Surrogate-model predictions

ML-estimated HSE06 gives substitutional Be on the In site and an interstitial Li atom side by side in bixbyite In2O3 [Ia-3] a complex binding energy, Be_In(0) + Li_i(+1) → Be_In–Li_i(+1) of 0.57 eV.
surrogate HSE06 predicts that a complex of substitutional Bi on the C sublattice and Sb in place of one Si atom in 3C-SiC has a binding energy with pair and constituents neutral of 0.07 eV.
ML-HSE06 predicts that Be on Hf's site next to Si on Hf's site in monoclinic HfO2 has an energy gain upon Be_Hf(+1) + Si_Hf(+1) → Be_Hf–Si_Hf(+2) of 1.02 eV.